Task: estimate the ML-DFT-r2SCAN result for Cu2Pd4Al3 (C2/c).
Answer: Drude plasma energy ħΩ_p 5.73 eV

Task: estimate the ML-DFT-r2SCAN result for the (100) surface of AgZnF5 (C2/c).
Answer: γ_surf 0.36 J/m²

Task: estimate the ML-DFT-HSE06 result for C23H27BrO4 (P1).
Answer: predicted VBM–CBM gap 4.54 eV

Q: What does ML-r²SCAN+rVV10 give for amorphous zirconium-calcium-silicon-nitrogen (37 at.% Zr, 20 at.% Ca, 17 at.% Si and 26 at.% N, mass density 2.329 g cm⁻³) (remark: a learned potential made the glass)?
A: The formation energy per atom is -0.98 eV/atom.

Q: What does ML-DFT-HSE06 give for MoGa2O6 (C2)?
A: The static dielectric constant κ is 7.0.

Task: estimate the ML-r²SCAN+rVV10 result for a-ITZO (In:Zn:Sn = 62:24:14) (remark: a learned potential made the glass).
Answer: formation energy per atom -1.73 eV/atom

Q: What does ML-r²SCAN+rVV10 give for the Os(10-10)/ML GaTe contact?
A: The unrelaxed work of separation W_sep is 1.57 J/m².

Q: What does ML-r²SCAN+rVV10 give for LaSbO4 (lanthanum orthoantimonate) (P21212)?
A: The predicted VBM–CBM gap is 3.26 eV.

Task: estimate the ML model of a learned potential result for amorphous Mg50Al31Se19 oxide.
Answer: density (d) 3.21 g/cm^3

Task: estimate the ML-r²SCAN+rVV10 with HSE06 band edges result for P42/mnm TiO2(110) on Pm-3m CsPbF3(100).
Answer: ΔE_v (TiO2 relative to CsPbF3) -1.88 eV

Task: estimate the ML-DFT-r2SCAN result for Gd3Sc6Al2 (Im-3m).
Answer: modulus of rigidity 33.2 GPa

Q: What does ML-DFT-r2SCAN give for a (101)-oriented surface of LiTlMg4Zn2O8 (C2)?
A: The IP is 5.37 eV.

Q: What does ML-DFT-r2SCAN give for Ba3Sn2P4 (P21/c)?
A: The average linear thermal expansivity at T = 300 K is 12.0 ppm/K.

Task: estimate the ML model of a dielectric-dependent hybrid + spin-orbit coupling result for the PbSnO3/LaAlxGa1−xO3 (x = 0.5) heterojunction grown on PrScO3(001) (remark: this method failed a lab check).
Answer: ΔE_v (PbSnO3 relative to LaAl0.5Ga0.5O3) 0.48 eV

Q: What does ML-r²SCAN+rVV10, from the Fermi surface give for ThRu3C (Pm-3m)?
A: The average plasma frequency ω_p is 4.79 eV.

Q: What does ML-DFT-r2SCAN give for a-Zr23.8Si16.6O17.3N42.3 (remark: a learned potential made the glass)?
A: The ε_s is 20.6.